This document contains no calculations or measurements, only machine-learned estimates of what each named method would give. Some random noise has been added.

In ML-estimated DFT-HSE06, the binding energy (positive means attraction) for neutral pair from neutral constituents associated with C on Si's site next to Zr on Ge's site in zinc-blende SiGe (F-43m, an ordered alloy) is 1.5 eV.
Q: What is the ML-estimated DFT-HSE06 pair binding energy for neutral pair from neutral constituents (energy released on pairing) for Cr on a lattice site next to a H interstitial defect in Si-I? A: about 1.94 eV.
The ML-estimated DFT-HSE06 result for the binding energy (positive if they attract) (between neutral defects) of vanadium on Si's site next to W on Si's site in diamond cubic Si (Fd-3m) is about 1.8 eV.
For a monovacancy with four Ga substituted in its first shell in α-germanium, the total binding energy (neutral cluster relative to all its separate neutral parts, positive if bound) at the ML-estimated DFT-HSE06 level of theory is about 2.1 eV.
With ML-estimated DFT-HSE06, the full dissociation energy (cost of separating the cluster into a vacancy and individual dopants, all neutral) for the dopant-decorated vacancy Be2Se2V in diamond-cubic Ge (Fd-3m) is 6.1 eV.
Next is the silver-copper pair (Ag$_\text{Si}$–Cu$_\text{Si}$) in zinc-blende Si$_{0.5}$Ge$_{0.5}$ (compositionally ordered alloy), where ML-estimated DFT-HSE06 puts the binding energy (positive if they attract) (between neutral defects) at 0.3 eV.
The ML-estimated DFT-HSE06 value of the E$_b$ (positive = bound) for neutral defects for the Fe-F pair (Fe$_{\mathrm{Si}}$–F$_{\mathrm{i}}$) in diamond cubic elemental silicon is 1.2 eV.
The ML-estimated DFT-HSE06 value of the binding energy (positive if they attract) (between neutral defects) for the complex formed by a zinc dopant on a germanium site and a ruthenium interstitial defect in zinc blende Si<sub>0.5</sub>Ge<sub>0.5</sub> (ordered alloy phase) is 1.6 eV.
Using ML-estimated DFT-HSE06, we find that the binding energy (positive if they attract) (between neutral defects) for H on Ge's site next to interstitial Ag in diamond-cubic Ge (Fd-3m) is 2.5 eV.
The ML-estimated DFT-HSE06 prediction for the binding energy (positive if they attract) (between neutral defects) of the F-Ta pair (F_Si–Ta_Si) in zinc-blende Si0.5Ge0.5 (F-43m, #216, alloy in an ordered configuration) is 2.24 eV.
When the (Pt(Ge)–In(Ge)) defect complex in zinc-blende Si0.5Ge0.5 (alloy with ordered site occupancy) is treated with ML-estimated DFT-HSE06, the binding energy (neutral defects, > 0 is attractive) is 0.1 eV.
With exchange and correlation described by ML-estimated DFT-HSE06, the binding energy of the added interstitial for interstitial Zr held at a dopant-vacancy complex of composition Al3V in diamond-cubic germanium (remark: all defects neutral) is 2.20 eV.
Property: binding energy Eb (neutral pair from neutral constituents, > 0 is attractive); system: the Ca_{Si}-Mnᵢ associate in diamond cubic Si; ML-estimated DFT-HSE06 value: about 2.1 eV.
With the ML-estimated DFT-HSE06 functional, the interstitial trapping energy for a monovacancy with one S substituted in its first shell in Si-I with interstitial Zr attached (remark: all defects neutral) works out to 2.9 eV.
The ML-estimated DFT-HSE06 value of the Eb for neutral defects (positive if bound) for a substitutional vanadium atom adjacent to the lithium interstitial in Si-I is 0.84 eV.
